Neural-network predictions for possibly hypothetical materials (not first-principles results).

Within ML-r²SCAN+rVV10, ordered SnSe0.75S1.25 in Cm, monoclinic is found to have a CBM effective mass of 0.41 m_0.
TiAl/GaN(10-10) was studied in ML-r2SCAN, where its energy per unit interface area equals -0.27 J m⁻².
Within an ML model of a dielectric-dependent hybrid+SOC, the β-Al0.5In0.25Ga1.25O3–β-Al1.25Ga0.75O3 heterointerface, strained to β-Al1.25Ga0.75O3 (−201) (remark: this method failed a lab check) is found to have a conduction band offset E_c(β-Al1.25Ga0.75O3) − E_c(β-Al0.5In0.25Ga1.25O3) of 0.90 eV.
V_O^{0} in SnGaO(BO3) in Pnma, orthorhombic (O-rich) was studied in ML-r2SCAN, where its formation energy equals 5.17 eV.
Within ML-r²SCAN with HSE06's shift, amorphous Nb73P15Al12 oxide (remark: a learned potential made the glass; this method failed a lab check) is found to have an estimated band gap energy by the Tauc method of 4.25 eV.
Within ML-PBEsol, Ti10Ni2Sn6MoPd5 in P3, trigonal is found to have a shear modulus G of 54 GPa.
MnCo3TeH20C10O20 in P-1 was studied in ML-r²SCAN+U, where its K_0 equals 32.5 GPa.
Within ML-r2SCAN, CuIn3P2S2 in Fmm2, orthorhombic is found to have a CBM effective mass of 0.092 m_0.
PdGa/ZnO(0001) was studied in ML-r²SCAN with HSE06 band edges (remark: this method failed a lab check), where its E_c − E_F at the interface equals 0.14 eV.
Within ML-r2SCAN, a largely disordered AlPt/amorphous Al2O3 stack, with 2 interfacial O atoms per nm² (remark: a learned potential made the glass) is found to have an unrelaxed interfacial separation energy per unit area of 2.82 J m⁻².
Within ML-r2SCAN, Na2CuV2O7 in C2/c, monoclinic is found to have a ΔH_f of -2.20 eV per atom.
Ba2Ag3Zn4Lu in P-4m2 was studied in ML-r2SCAN, where its Drude plasma energy ħΩ_p equals 3.55 eV.
The (110) surface of ThHf6ZrO16 in P-42m was studied in ML-r2SCAN, where its γ_surf equals 1.40 J m⁻².
Within ML-r²SCAN+rVV10, the Pu3Hf3Se2 (51-2) surface in Cm, monoclinic is found to have an electron work function of 3.28 eV.
the Sr3Ni4As4 (130) surface in C2/m, monoclinic was studied in ML-r2SCAN, where its γ_surf equals 0.76 J m⁻².
Within ML-r²SCAN+rVV10 with HSE06 band edges, Ni(111) on AlF3(01−12) (rhombohedral trifluoride structure) is found to have an E_c − E_F at the interface of 2.17 eV.
a crystalline NbZrC2/amorphous HfSiO4 stack was studied in ML-r2SCAN (remark: a learned potential made the glass; this method failed a lab check), where its Φ_m,eff equals 4.28 eV.
Within ML-HSE06, F_Se in Y2Se3 (diyttrium triselenide) in C2/m, monoclinic (remark: further charges may be stable) is found to have a (+/0) defect level above the top of the valence band of 1.95 eV.
the fcc Au(111)/orthorhombic SiSe2(110) interface was studied in ML-r²SCAN+rVV10 with HSE06 band edges (remark: this method failed a lab check), where its E_c − E_F at the interface equals 0.72 eV.
Mg_Cu in CsCuAl2Se4 in Ima2, orthorhombic (in the growth that favours it most) was studied in ML-r²SCAN with HSE06 band edges (remark: further charges may be stable), where its midgap formation energy equals 0.90 eV.
amorphous Ti62Sr16Zr13Hf9 oxide was studied in ML-r2SCAN (remark: a learned potential made the glass), where its static dielectric constant equals 24.0.
the Fe2NbMo2 (101) surface in I4/mmm, tetragonal was studied in ML-RPBE, where its DFT-RPBE adsorption energy E_ads of C equals 1.02 eV.
the K0.5Ag0.5Nb0.75Sb0.25O3–YGa0.25Lu0.75O3 heterointerface, strained to SrTiO3 (001) was studied in an ML model of a dielectric-dependent hybrid+SOC (remark: this method failed a lab check), where its valence band offset E_v(K0.5Ag0.5Nb0.75Sb0.25O3) − E_v(YGa0.25Lu0.75O3) equals -0.25 eV.
Within ML-r2SCAN, Ba2TiGeW2O12 in P-1 is found to have a ΔH_f of -2.76 eV per atom.
Within ML-r²SCAN+rVV10, glassy SiO2-BaO-Al2O3-TiO2 (24 mol% BaO, 10.9 mol% TiO2 and 9.3 mol% Al2O3, balance SiO2) (remark: a learned potential made the glass) is found to have an elastic modulus of 62 GPa.
Within ML-r²SCAN+rVV10, quasi-harmonic to first order, TiS4 in Pnma is found to have a mean linear thermal expansion coefficient at room temperature from r2SCAN of 13.7 10⁻⁶/K.
Within ML-r2SCAN, MgTi3N4 in P4mm, tetragonal is found to have a resistivity ρ at 300 K of 33.4 μΩ-cm.
a CuSr/amorphous ZrO2 stack was studied in ML-r2SCAN (remark: a learned potential made the glass), where its unrelaxed interfacial separation energy per unit area equals 2.57 J m⁻².
Within ML-r2SCAN, amorphous Nb30Se7S63 (remark: a learned potential made the glass) is found to have a static dielectric constant of 15.2.
a tetragonal BaCu2O2(001)/orthorhombic BiInO3(010) junction was studied in ML-r²SCAN+rVV10 with HSE06 band edges, where its valence band offset E_v(BaCu2O2) − E_v(BiInO3) equals 1.29 eV.
Within ML-r²SCAN+rVV10, Pnma HfSi(001) on Fm-3m Au(111) (remark: this method failed a lab check) is found to have a work of separation of 2.74 J m⁻².
Within ML-r2SCAN, KPaP2O8 in P-3m1 is found to have a m_h* of 3.8 m_0.